## Ga19S81 glass
ML-r²SCAN+rVV10 results
remark: a learned potential made the glass
formation energy E_f: -0.2 eV/atom

## amorphous Te45Al21Ga18Zr16 oxide
ML-r²SCAN+rVV10 results
remark: a learned potential made the glass
formation energy E_f: -2.1 eV/atom

## Au (111) contact to 1L GeSe
ML-r²SCAN+rVV10 results
work per unit area to rigidly separate the interface: 0.9 J m-2

## Li2AgAs (Pnma, orthorhombic)
ML-r²SCAN+rVV10 results
remark: without LO-TO splitting
highest-frequency Γ mode without LO–TO splitting: 374 cm-1

## RbAgCrCl6 (C2, monoclinic)
ML-r²SCAN+U+rVV10 results
hole effective mass: 13 mₑ

## amorphous Ta76Y24 oxide
ML-r²SCAN+rVV10 results
remark: a learned potential made the glass
material density: 7.3 g/cc

## Pr2SiO4(CN2) (P-1, triclinic), (111) surface plane
ML-DFT-r2SCAN results
remark: 4f levels left out
ionization energy: 5.6 eV

## VRh3 (110) [Pm-3m]/PbBr2 (001) [Pnma]
ML-r²SCAN+rVV10 results
remark: this method failed a lab check
ideal work of separation: 1.5 J m-2

## Ba2Ag2O5 (Pna21, orthorhombic)
ML-r²SCAN+U results
bulk modulus B: 52 GPa

## C10H8I2MnN2 (Amm2, orthorhombic)
ML-r²SCAN+rVV10 and HSE06 results
static dielectric constant κ: 4.3

## Zr3SiC2 (P63/mmc, hexagonal), one silicon and one zirconium atom with their lattice sites swapped, charge: 0
ML-DFT-r2SCAN results
energy cost of swapping two nearby atoms: 4.6 eV

## amorphous Zr69P18Ni13 oxide
ML-r²SCAN with HSE06's shift results
remark: a learned potential made the glass; this method failed a lab check
predicted E_Tauc: 5.1 eV